Approximate values from a learned model.

[ML-r²SCAN+rVV10] Na2HgPuCl8 (P2/m): energy offset of the next same-spin conduction band = 0.07 eV
[ML-r²SCAN+rVV10] MnIn2Ge2Te2Se5 (C2): energy offset of the next same-spin conduction band = 0.18 eV
[ML-r²SCAN+rVV10] Na2ScNpTe4 (P2/m): energy offset of the next same-spin conduction band = 0.03 eV
[ML-r²SCAN+U] Ca2NiCoSi4O12 (C2): energy offset of the next same-spin conduction band = 0.13 eV
[ML-DFT (r2SCAN)] Sr2LuPuO6 (C2/m): energy offset of the next same-spin conduction band = 0.03 eV
[ML-r²SCAN+U] KCuCrF6 (C2/c): energy offset of the next same-spin conduction band = 0.01 eV
[ML-r²SCAN+U] Li3Cr3Sb2O16 (P1): energy offset of the next same-spin conduction band = 0.76 eV
[ML-r²SCAN+U] Na3LiCrSbO6 (C2): energy offset of the next same-spin conduction band = 0.65 eV
[ML-r²SCAN+rVV10] C28H18Br4NiF2Ba2O2 (C2): energy offset of the next same-spin conduction band = 0.04 eV
[ML-r²SCAN+U+rVV10] TlMoI3ClO (Cm): energy offset of the next same-spin conduction band = 0.35 eV
[ML-r²SCAN+rVV10] RbCuNpSe3 (Cmcm): energy offset of the next same-spin conduction band = 0.01 eV
[ML-r²SCAN+U] Ce2GeO4 (Fd-3m): energy offset of the next same-spin conduction band = 0.07 eV
[ML-r²SCAN+U] KBa2Re3Ni6F30 (C2/m): energy offset of the next same-spin conduction band = 0.02 eV
[ML-DFT (r2SCAN)] TlSr3RuO6 (R-3c): energy offset of the next same-spin conduction band = 0.01 eV
[ML-r²SCAN+U] Fr2CoF6 (Fm-3m): energy offset of the next same-spin conduction band = 1.02 eV
[ML-r²SCAN+rVV10] C26H28VN2O10 (P-1): energy offset of the next same-spin conduction band = 0.12 eV
[ML-r²SCAN+U] Zr8Mn5Rh3S9O18 (P21/m): energy offset of the next same-spin conduction band = 0.05 eV
[ML-r²SCAN+U] Ba4AlFe2SnO10 (Cm): energy offset of the next same-spin conduction band = 0.42 eV
[ML-r²SCAN+rVV10] LaMnAlSe3 (P21/m): energy offset of the next same-spin conduction band = 0.22 eV
[ML-DFT (r2SCAN)] NbCd2RuO7 (I-42m): energy offset of the next same-spin conduction band = 0.18 eV
[ML-DFT (r2SCAN)] La4Ga3CrO12 (P21/m): energy offset of the next same-spin conduction band = 0.04 eV
[ML-r²SCAN+U] CaLaMnTaO6 (Pc): energy offset of the next same-spin conduction band = 0.01 eV
[ML-r²SCAN+U] Tl2CuPdF6 (P4/mmm): energy offset of the next same-spin conduction band = 0.62 eV
[ML-r²SCAN+U] BaMnI2O7 (P-1): energy offset of the next same-spin conduction band = 0.11 eV